Estimates from a network trained on simulations for real and hypothetical materials (not simulated directly):

Compound & Space group & Case & Method & Remark & Transition level ε(0/+1) measured from the VBM [eV] \\
\hline
CuMg2F6 & Cmce & fluorine interstitial (F_i) & ML-r2SCAN with HSE06 band edges & further charges may be stable & 0.79 \\
Rh2(SbO3)2(SbO4) & P21/c & chlorine-on-oxygen substitution (Cl_O) & ML-DFT-HSE06 & further charges may be stable & 1.07 \\
Mg2HfO4 & C2/m & niobium-on-hafnium substitution (Nb_Hf) & ML-DD-RSH-CAM & further charges may be stable & 4.32 \\
Ba3Mg3GeO8 & Imma & vacancy on the oxygen sublattice (V_O) & ML-DFT-r2SCAN & further charges may be stable & 3.12 \\
Mg2CdSeS2 & Cmc21 & S vacancy & ML-DD-RSH-CAM & further charges may be stable & 2.27 \\
Cd2Si2AsP3 & C2 & praseodymium-on-cadmium substitution (Pr_Cd) & ML-r2SCAN with HSE06 band edges & further charges may be stable; 4f levels left out & 1.78 \\
Sc3GaO6 & Ia-3 & fluorine-on-oxygen substitution (F_O) & ML-DFT-HSE06 & further charges may be stable & 4.36 \\
strontium tungstate & P4/nbm & fluorine-on-oxygen substitution (F_O) & ML-DFT-HSE06 & further charges may be stable & 3.96 \\
Si2WS4(PS4)2 & Pbcn & W on Si's site & ML-r2SCAN with HSE06 band edges & further charges may be stable & 1.05 \\
Mg2SnGeP4 & I-4 & Ga on Sn's site & ML-r2SCAN with HSE06 band edges & further charges may be stable & 0.13 \\
In2SbAs & I-42d & As on In's site & ML-DFT-HSE06 & further charges may be stable & 0.35 \\
magnesium germanide & Fm-3m & aluminum-on-magnesium substitution (Al_Mg) & ML-DFT-HSE06 & further charges may be stable & 0.50 \\
yttrium niobate & C2/c & tungsten-on-niobium substitution (W_Nb) & ML-DFT-HSE06 & further charges may be stable & 3.90 \\
Li8TaNb7O24 & R3 & interstitial H & ML-r2SCAN with HSE06 band edges & further charges may be stable & 4.34 \\
Na2S & Fm-3m & Mg on Na's site & ML-DFT-HSE06 & further charges may be stable & 3.45 \\
Sn(TeO3)2 & Pa-3 & vacancy on the oxygen sublattice (V_O) & ML-DD-RSH-CAM & further charges may be stable & 3.49 \\
Ca3SeS2 & P-3m1 & chlorine-on-sulfur substitution (Cl_S) & ML-DFT-HSE06 & further charges may be stable & 3.07 \\
NbO(AsO4) & P4/n & tellurium-on-arsenic substitution (Te_As) & ML-DFT-HSE06 & further charges may be stable & 3.86 \\
ordered Ga0.25Al0.75N & Cm & silicon-on-gallium substitution (Si_Ga) & ML-r2SCAN with HSE06 band edges & further charges may be stable & 4.88 \\
gallium nitride & R3m & cobalt-on-nitrogen substitution (Co_N) & ML-r2SCAN with HSE06 band edges & further charges may be stable & 1.71 \\
BaZn3O4 & P42/mnm & hydrogen in an interstitial position (H_i) & ML-DFT-HSE06 & further charges may be stable & 2.94 \\
KAsF6 & R-3m & Si on As's site & ML-DD-RSH-CAM & further charges may be stable & 3.58 \\
SrAl8Te7PbSe7 & Fdd2 & aluminum-on-lead antisite defect (Al_Pb) & ML-DD-RSH-CAM & further charges may be stable & 1.84 \\
GaBO3 & P21/m & Sn on Ga's site & ML-r2SCAN with HSE06 band edges & further charges may be stable & 4.55 \\
Y2AsSe2 & C2/m & vacancy on the arsenic sublattice (V_As) & ML-DFT-HSE06 & further charges may be stable & 0.72 \\
Ba3In2P4 & C2/c & P vacancy & ML-DD-RSH-CAM & further charges may be stable & 1.08 \\
CaAs & P-62m & V on As's site & ML-r2SCAN+rVV10 with HSE06 band edges & further charges may be stable & 0.17 \\
CuCrTiS4 & P4122 & vacancy on the sulfur sublattice (V_S) & ML-DFT-HSE06 & further charges may be stable & 0.77 \\
YMoN3 & P21/m & molybdenum-on-nitrogen antisite defect (Mo_N) & ML-r2SCAN with HSE06 band edges & further charges may be stable & 2.04 \\
ZrCO4 & I41/amd & C on Zr's site & ML-r2SCAN with HSE06 band edges & further charges may be stable & 0.96 \\
Mn3Sn7O20 & Cmmm & antimony-on-tin substitution (Sb_Sn) & ML-DD-RSH-CAM & further charges may be stable & 3.05 \\
RbDyS2 & R-3m & phosphorus-on-sulfur substitution (P_S) & ML-r2SCAN+rVV10 with HSE06 band edges & further charges may be stable; 4f levels left out & 0.88 \\